Surrogate-model predictions

| crystal | functional | remark | result |
|---|---|---|---|
| P-3m1 TiSe2(0001) on Pm-3m Cu3Au(111) | surrogate r2SCAN+rVV10 | - | ideal work of separation (W_sep) 1.09 J m⁻² |
| I4/mmm Li2CN2(101) on R-3m MgAl2Se4(0001) | surrogate r2SCAN+rVV10 | - | ideal work of separation (W_sep) 0.28 J m⁻² |
| R3m NiS(11-20) on Fm-3m Pt(100) | surrogate r2SCAN+rVV10 | - | ideal work of separation (W_sep) 2.55 J m⁻² |
| Fm-3m Pt(111) on R-3 ScCl3(0001) | surrogate r2SCAN+rVV10 | this method failed a lab check: work of separation | ideal work of separation (W_sep) 0.41 J m⁻² |
| orthorhombic perovskite-structured lanthanum scandate (010)/iridium(111) interface | surrogate r2SCAN+rVV10 | this method failed a lab check: a work of adhesion's change between two substrates | separation work 1.5 J m⁻² |
| molybdenum mononitride (10-10) (P6₃mc) grown on V₃B₂(201) (P4/mbm) | surrogate r2SCAN+rVV10 | - | ideal work of separation (W_sep) 4.72 J m⁻² |
| Co₂MnSi(110) (Fm-3m) grown on YPt₂(110) (Fd-3m) | surrogate r2SCAN+rVV10 | - | ideal work of separation (W_sep) 3.35 J m⁻² |
| P4/mmm CoPt(001) on P63/mmc AuSn(0001) | surrogate r2SCAN+rVV10 | - | ideal work of separation (W_sep) 3.35 J m⁻² |
| P-6m2 MoC(11-20) on C2/c Cu6Sn5(001) | surrogate r2SCAN+rVV10 | - | ideal work of separation (W_sep) 2.77 J m⁻² |
| pentavanadium trisilicide (101) (I4/mcm) grown on BaMg₂As₂(0001) (P-3m1) | surrogate r2SCAN+rVV10 | this method failed a lab check: work of separation | ideal work of separation (W_sep) 1.65 J m⁻² |
| tantalum nitride (100) (Fm-3m) grown on tantalum triselenide (001) (P2₁/m) | surrogate r2SCAN+rVV10 | - | ideal work of separation (W_sep) 1.47 J m⁻² |
| strontium(10-11) (P6₃/mmc) grown on rhenium(0001) (P6₃/mmc) | surrogate r2SCAN+rVV10 | - | ideal work of separation (W_sep) 2.15 J m⁻² |
| CoPt(100) (P4/mmm) grown on platinum manganese (101) (P4/mmm) | surrogate r2SCAN+rVV10 | - | ideal work of separation (W_sep) 3.95 J m⁻² |
| Pm-3n Nb3Ge(100) on F-43m GaAs(110) | surrogate r2SCAN+rVV10 | this method failed a lab check: work of separation | ideal work of separation (W_sep) 2.45 J m⁻² |
| aluminum(100) (Fm-3m) grown on Ru₅Si₃(100) (Pbam) | surrogate r2SCAN+rVV10 | - | ideal work of separation (W_sep) 4.11 J m⁻² |
| Y₃Ge₅(001) (Fdd2) grown on tantalum nitride (11-20) (P-62m) | surrogate r2SCAN+rVV10 | - | ideal work of separation (W_sep) 1.7 J m⁻² |
| I41md NbP(101) on I4/mmm HfH2(101) | surrogate r2SCAN+rVV10 | - | ideal work of separation (W_sep) 2.84 J m⁻² |
| zirconium diboride (10-11) (P6/mmm) grown on tantalum diboride (10-12) (P6/mmm) | surrogate r2SCAN+rVV10 | - | ideal work of separation (W_sep) 3.18 J m⁻² |
| barium carbonate (100) (Pnma) grown on lanthanum disilicate (001) (P2₁/c) | surrogate r2SCAN+rVV10 | - | ideal work of separation (W_sep) 1.17 J m⁻² |
| chromium dioxide (100) (P4₂/mnm) grown on dizirconium silicide (101) (I4/mcm) | surrogate r2SCAN+rVV10 | - | ideal work of separation (W_sep) 3.47 J m⁻² |
| Mo₃Ga(110) (Pm-3n) grown on rubidium hexachloroplatinate (110) (Fm-3m) | surrogate r2SCAN+rVV10 | this method failed a lab check: work of separation | ideal work of separation (W_sep) 1.94 J m⁻² |
| Fm-3m LaSe(100) on Fm-3m Cu(100) | surrogate r2SCAN+rVV10 | - | ideal work of separation (W_sep) 1.67 J m⁻² |
| R-3m KHoS2(10-14) on Pnma SnS(100) | surrogate r2SCAN+rVV10 | - | ideal work of separation (W_sep) 0.58 J m⁻² |
| niobium phosphide (101) (I4₁md) grown on TaRu(111) (P4/mmm) | surrogate r2SCAN+rVV10 | - | ideal work of separation (W_sep) 3.99 J m⁻² |
| Immm V3B4(112) on Fm-3m LaBi(100) | surrogate r2SCAN+rVV10 | - | ideal work of separation (W_sep) 1.73 J m⁻² |
| I4/mmm TiAl3(112) on R-3m PdCoO2(0001) | surrogate r2SCAN+rVV10 | - | ideal work of separation (W_sep) 5.88 J m⁻² |
| I4/mcm CoSn2(110) on P42/mnm IrO2(100) | surrogate r2SCAN+rVV10 | - | ideal work of separation (W_sep) 2.43 J m⁻² |
| bismuth dioxide (100) (C2/c) grown on cadmium cyanamide (11-20) (R-3m) | surrogate r2SCAN+rVV10 | - | ideal work of separation (W_sep) 0.54 J m⁻² |
| NbIr₃(100) (Pm-3m) grown on tantalum diboride (10-12) (P6/mmm) | surrogate r2SCAN+rVV10 | - | ideal work of separation (W_sep) 5.18 J m⁻² |
| V₂GaC(0001) (P6₃/mmc) grown on aluminum(111) (Fm-3m) | surrogate r2SCAN+rVV10 | - | ideal work of separation (W_sep) 5.06 J m⁻² |
| M′-fergusonite-structured yttrium tantalate (−111)/tantalum(110) interface | surrogate r2SCAN+rVV10 | this method failed a lab check: a work of adhesion's change between two substrates | separation work 1.97 J m⁻² |
| HfIr₃(111) (Pm-3m) grown on PtCoO₂(0001) (R-3m) | surrogate r2SCAN+rVV10 | - | ideal work of separation (W_sep) 6.41 J m⁻² |